Estimates, from a fitted model

Columns: ML-estimated band gap [eV]; ML-estimated room-temperature thermal conductivity [W/(m K)]; ML-estimated highest phonon frequency [cm-1]
Rb<sub>2</sub>PdBr<sub>3.16</sub>Cl<sub>2.84</sub> = 1.63, 0.75, 321
CsCa<sub>0.98</sub>Tm<sub>0.02</sub>Cl<sub>1.83</sub>Br<sub>1.17</sub> = 7.25, 0.88, 258
K<sub>6</sub>GaAg<sub>3</sub>Bi<sub>3</sub>Cl<sub>21</sub> = 2.81, 0.360, 306
CsAlSe<sub>2</sub> = 3.70, 1.04, 411
ScAg(VS<sub>3</sub>)<sub>2</sub> = 0.61, 1.06, 423
Hf(SeO<sub>3</sub>)<sub>2</sub> = 5.04, 2.77, 931
As<sub>0.97</sub>Si<sub>0.03</sub> = 0.92, 3.66, 347
Pd8In10B12O41 = 2.36, 8.9, 1255
NaYAs<sub>2</sub>S<sub>6</sub> = 2.20, 1.01, 423
Al<sub>0.9</sub>In<sub>0.1</sub>P = 2.46, 18.3, 458
Ag<sub>4</sub>H<sub>2</sub>SeO<sub>2</sub> = 1.55, 0.56, 1535
Tl<sub>3</sub>Nd<sub>3</sub>P<sub>4</sub>Se<sub>16</sub> = 1.84, 0.65, 433
Mg<sub>2</sub>AlClO<sub>3</sub> = 7.03, 5.6, 818
SeI4 = 1.20, 0.62, 220
BiCuOS<sub>0.67</sub>Se<sub>0.33</sub> = 0.95, 0.81, 459
LiBi(PS<sub>3</sub>)<sub>2</sub> = 1.94, 1.05, 588
NaLi<sub>2</sub>BiCl<sub>6</sub> = 3.45, 0.60, 318
Tb0.75Gd0.25H3 = 2.36, 3.62, 1561
RbCs3MnGe2Se8 = 2.03, 0.63, 325
La<sub>1.21</sub>Bi<sub>0.79</sub>S<sub>3</sub> (C2/m, no. 12) = 1.21, 0.81, 308
AsF<sub>0.91</sub>I<sub>0.09</sub>Se = 2.20, 1.36, 416
NdTeCl = 1.68, 1.37, 212
Si3Pb2O8 = 4.49, 2.34, 1137
NH4CdF3 = 6.07, 1.50, 2513